crystal  functional  remark  conduction band offset (CBO, the insulator relative to the semiconductor) [eV]
Ti0.8Sm0.2O1.63N0.18 on top of 1L-MoS2  ML-r2SCAN with hybrid band edges  a learned potential made the glass; this method failed a lab check; 4f levels left out  0.96
Mg0.8Si0.2O1.2 on top of 1L-MoSe2  ML-r2SCAN with hybrid band edges  a learned potential made the glass; this method failed a lab check  2.74
amorphous Sc0.6Zr0.4O1.7 on Si3Ge  ML-r2SCAN with hybrid band edges  a learned potential made the glass; this method failed a lab check  1.64
Sc0.6B0.4O1.5 on top of Si  ML-r2SCAN with hybrid band edges  a learned potential made the glass; this method failed a lab check  1.98